# A fitted model's guesses for materials that may not exist (not simulated directly)

We ran ML-r2SCAN on Rb2TlGaSn4 [Cc, monoclinic] and found that its single-crystal elastic constant C12 is 17 GPa.
We ran ML-r²SCAN+rVV10 on RbAlI3 [P21/c, monoclinic] and found that its VB1–VB2 splitting is 0.00 eV.
We ran ML-r2SCAN on Mn16V3CrCo3W [P63/mmc, hexagonal] and found that its electron spin polarisation at εF is -8 %.
When Mn2Ni2Nb [Pmmm, orthorhombic] is calculated with ML-r2SCAN, the bare conduction-electron plasma energy Ep is 3.4 eV.